- Cu$_{2}$GaSr$_{5}$ (I4/mcm, No. 140): ML-r2SCAN shear modulus 12.4 GPa
- Bi$_{2}$La$_{3}$Te (P2$_{1}$2$_{1}$2$_{1}$, No. 19): ML-r2SCAN shear modulus 27.7 GPa
- Ga$_{2}$Nb$_{18}$Si$_{7}$Ti$_{3}$ (Pmmn, No. 59): ML-r2SCAN shear modulus 80 GPa
- BiInPZn (R3m, No. 160): ML-r2SCAN+rVV10 shear modulus 15.0 GPa